A fitted model's guesses for known or invented materials (not simulated directly):

Compound & Method & Remark & ΔEc (Ge2Ga2O5 relative to 4H-SiC) [eV] \\
\hline
amorphous Ge2Ga2O5 on 4H-SiC & ML-r²SCAN with hybrid band edges & a learned potential made the glass; this method failed a lab check & -0.68 \\